Neural-network predictions for known or invented materials (not simulated directly).

Crystal, Space group, System, Theory, Remark, Result
BaLi2MgAs2O8, "P-1, #2", fluorine replacing oxygen (F_O), ML-r2SCAN with HSE06 band edges, further charges may be stable, ε(+/0) − Ev 3.4 eV
Mg(PaO3)(OH), C2, -, ML-r2SCAN and r2SCAN+rVV10, -, optical permittivity ε_opt 4.0
two-layer Pd2SbTe2 slab, -, -, ML-r2SCAN+rVV10, this method failed a lab check, ideal work of separation 0.59 J m-2
ordered MgSe0.75S0.25, "P-1, #2", -, ML-r2SCAN and r2SCAN+rVV10, -, optical permittivity ε_opt 5.2